crystal & space group & functional & remark & highest Γ-point phonon frequency [1/cm] \\
\hline
TlNiMo2O8 & C2/c & ML-r²SCAN+U & without LO-TO splitting & 918 \\
N2H10In2Al2P4O18 & P-1, No. 2 & ML-r2SCAN & without LO-TO splitting & 3544 \\
Zr3PtSr4O12 & P-1, No. 2 & ML-r²SCAN+U & without LO-TO splitting & 818 \\
V4Cu3O12 & Cm, No. 8 & ML-r²SCAN+U & without LO-TO splitting & 895 \\
Zn6RbCsF18 & P6/mmm, No. 191 & ML-r2SCAN & without LO-TO splitting & 531 \\
Na2SrCl4 & Cmc21 & ML-r2SCAN & without LO-TO splitting & 246 \\
Cr2SrSe2S2 & F-43m, No. 216 & ML-r2SCAN & without LO-TO splitting & 336 \\
Ga3MgGeN5 & P21, No. 4 & ML-r2SCAN & without LO-TO splitting & 745 \\